Estimates for ideal, clean interfaces

ML-estimated r2SCAN+rVV10 predicts that hexagonal Ta2GaC(0001) grown on antifluorite Be2C(111) (remark: this method failed a lab check: work of separation) has a work per unit area to separate the interface into two free surfaces of 4.67 J/m2.
ML-estimated r2SCAN+rVV10 gives Ta(110) on ScPO4(100) (zircon structure) (remark: this method failed a lab check: a work of adhesion's change between two substrates) a reversible work per unit area to separate the interface into two free surfaces of 1.17 J/m2.
ML-estimated r2SCAN+rVV10 gives cubic ZrIr3(111) grown on tetragonal Ca3BN3(110) (remark: this method failed a lab check: work of separation) a work per unit area to separate the interface into two free surfaces of 2.14 J/m2.
ML-estimated r2SCAN+rVV10 gives cubic FeCo(110) grown on orthorhombic Sr2Sn(001) (remark: this method failed a lab check: work of separation) a work per unit area to separate the interface into two free surfaces of 1.86 J/m2.
ML-estimated r2SCAN+rVV10 gives Pm-3m Sc3InN(110) on I4/mmm TiH2(112) a work per unit area to separate the interface into two free surfaces of 2.32 J/m2.
ML-estimated r2SCAN+rVV10 predicts that orthorhombic TiSi(210) grown on hexagonal SrPd5(11-21) has a work per unit area to separate the interface into two free surfaces of 3.13 J/m2.
ML-estimated r2SCAN+rVV10 predicts that hexagonal Cd(0001) grown on cubic Li2Te(111) (remark: this method failed a lab check: work of separation) has a work per unit area to separate the interface into two free surfaces of 0.44 J/m2.
ML-estimated r2SCAN+rVV10 gives fcc Rh(100) grown on hexagonal Pt2Si3(0001) a work per unit area to separate the interface into two free surfaces of 4.64 J/m2.
ML-estimated r2SCAN+rVV10 gives cubic C(110) grown on ε-ZnO2H2(001) a work per unit area to separate the interface into two free surfaces of 1.85 J/m2.
ML-estimated r2SCAN+rVV10 gives P63/mmc YSF(0001) on F-43m GaAs(111)B a work per unit area to separate the interface into two free surfaces of 0.66 J/m2.
ML-estimated r2SCAN+rVV10 predicts that Pm-3m TiRu(111) on Pm-3m FeRh(110) has a work per unit area to separate the interface into two free surfaces of 4.06 J/m2.
ML-estimated r2SCAN+rVV10 predicts that cubic Fe(110) grown on hexagonal ZnS(10-10) [4H polytype] (remark: this method failed a lab check: work of separation) has a work per unit area to separate the interface into two free surfaces of 1.73 J/m2.
ML-estimated r2SCAN+rVV10 predicts that orthorhombic Ti3B4(001) grown on trigonal Ti6O(10-10) has a work per unit area to separate the interface into two free surfaces of 3.49 J/m2.
ML-estimated r2SCAN+rVV10 predicts that L12 NbIr3(100) grown on cubic LaN(100) (remark: this method failed a lab check: work of separation) has a work per unit area to separate the interface into two free surfaces of 3.83 J/m2.
ML-estimated r2SCAN+rVV10 gives zircon-type GdVO4(100) grown on cubic Xe(111) a work per unit area to separate the interface into two free surfaces of 0.16 J/m2.
ML-estimated r2SCAN+rVV10 predicts that NaTl-type LiGa(100) grown on trigonal IrGe4(10-11) has a work per unit area to separate the interface into two free surfaces of 1.74 J/m2.
ML-estimated r2SCAN+rVV10 predicts that hexagonal HfB2(10-11) grown on cubic ZnSe2(110) (remark: this method failed a lab check: work of separation) has a work per unit area to separate the interface into two free surfaces of 2.11 J/m2.
ML-estimated r2SCAN+rVV10 predicts that cubic BaNbO3(100) grown on TiO2(100) (P4_2/mnm) (remark: this method failed a lab check: work of separation) has a work per unit area to separate the interface into two free surfaces of 1.59 J/m2.
ML-estimated r2SCAN+rVV10 gives P4/mmm FeNi(101) on Fd-3m LuRh2(111) a work per unit area to separate the interface into two free surfaces of 4.36 J/m2.
ML-estimated r2SCAN+rVV10 gives fcc Pt(111) grown on orthorhombic Cu2SnTe3(121) a work per unit area to separate the interface into two free surfaces of 2.4 J/m2.
ML-estimated r2SCAN+rVV10 predicts that β′-NbRu(101) grown on rhombohedral Bi4Te3(10-14) (remark: this method failed a lab check: work of separation) has a work per unit area to separate the interface into two free surfaces of 2.48 J/m2.
ML-estimated r2SCAN+rVV10 predicts that the interface between Ti(0001) and ZnTiO3(10−14) (ilmenite type) (remark: this method failed a lab check: a work of adhesion's change between two substrates) has a reversible work per unit area to separate the interface into two free surfaces of 3.53 J/m2.
ML-estimated r2SCAN+rVV10 gives Fm-3m ScB12(110) on Pnma GeSe(001) (remark: this method failed a lab check: work of separation) a work per unit area to separate the interface into two free surfaces of 1.32 J/m2.
ML-estimated r2SCAN+rVV10 predicts that orthorhombic GdAlO3(100) grown on orthorhombic Gd3GaO6(110) has a work per unit area to separate the interface into two free surfaces of 1.99 J/m2.